| compound | symmetry | method | upper limit of the phonon spectrum [cm-1] |
|---|---|---|---|
| triclinic Sr$_{12}$SnSb$_6$Pb$_2$O$_7$ | P1 | ML-r²SCAN+rVV10 | 483 |
| monoclinic SnS$_3$ | P2$_1$/m | ML-r²SCAN+rVV10 | 545 |
| monoclinic YGaF$_5$ | C2/c | ML-r²SCAN+U | 629 |
| monoclinic Ba$_2$CrNbO$_6$ | C2/m | ML-r²SCAN+U | 803 |
| Os3Ga2Sb5 | I-43m | ML-r²SCAN+rVV10 | 254 |
| triclinic La$_3$Nb$_2$Si$_3$B$_3$O$_{20}$ | P$\bar{1}$ | ML-DFT-r2SCAN | 1232 |
| orthorhombic LiScGeO$_4$ | Pnma | ML-DFT-r2SCAN | 884 |
| orthorhombic Y$_4$SiTcO$_{10}$ | Pnma | ML-DFT-r2SCAN | 945 |
| tetragonal ZnCoOP | P4/nmm | ML-DFT-r2SCAN | 584 |
| monoclinic NaSr$_2$ReN$_4$ | P2$_1$/m | ML-DFT-r2SCAN | 994 |
| monoclinic Cs$_2$SrCu(CN)$_6$ | P2$_1$/c | ML-DFT-r2SCAN | 2240 |
| orthorhombic CsAuCl | Pmn2$_1$ | ML-DFT-r2SCAN | 237 |
| tetragonal B$_2$AsP | P$\bar{4}$m2 | ML-DFT-r2SCAN | 798 |
| monoclinic SrSc$_6$Al$_2$O$_{14}$ | C2 | ML-DFT-r2SCAN | 806 |
| cubic Hf$_4$Ta$_2$Co$_{16}$Si$_7$ | Fm$\bar{3}$m | ML-DFT-r2SCAN | 444 |
| Cs2Sn2O3 | Pnma | ML-r²SCAN+rVV10 | 676 |
| orthorhombic Rb$_2$Sn$_2$O$_3$ | Pnma | ML-r²SCAN+rVV10 | 682 |
| tetragonal In$_4$SnS$_7$ | P4/mmm | ML-DFT-r2SCAN | 348 |
| trigonal BaNiTe$_4$O$_{12}$ | P3m1 | ML-r²SCAN+U | 789 |
| tetragonal Rb$_3$ZnH$_5$ | I4/mcm | ML-DFT-r2SCAN | 1559 |
| BaSn2Bi | Cm | ML-DFT-r2SCAN | 136 |
| monoclinic Ba$_2$CoTeO$_6$ | Pm | ML-r²SCAN+U | 732 |
| trigonal BaSn(PO$_4$)$_2$ | P$\bar{3}$ | ML-DFT-r2SCAN | 1210 |
| tetragonal Na$_3$HgCl$_5$ | I4/mcm | ML-DFT-r2SCAN | 287 |